Machine-learning estimates for real and hypothetical materials (not simulated directly).

Cd(0001)/WO3(001) interface by ML-r²SCAN+rVV10 (remark: this method failed a lab check) → work of separation 0.62 J/m²
Ru(0001)/TaSi2(10−11) interface by ML-r²SCAN+rVV10 (remark: this method failed a lab check) → work of separation 4.55 J/m²
Cu(001)/CaTiO3(001) interface by ML-r²SCAN+rVV10 (remark: this method failed a lab check) → work of separation 1.05 J/m²
Ti(0001)/Si-terminated CoSi(111) interface by ML-r²SCAN+rVV10 (remark: this method failed a lab check) → work of separation 4.84 J/m²
Rh(111)/BaO(001) interface by ML-r²SCAN+rVV10 (remark: this method failed a lab check) → work of separation 1.07 J/m²
Pb(001)/Ti-terminated Ti3AlC2(0001) interface by ML-r²SCAN+rVV10 (remark: this method failed a lab check) → work of separation 2.61 J/m²
Nb(110)/CdF2(111) interface by ML-r²SCAN+rVV10 (remark: this method failed a lab check) → work of separation 1.74 J/m²
W(110)/HfC(001) interface by ML-r²SCAN+rVV10 (remark: this method failed a lab check) → work of separation 3.64 J/m²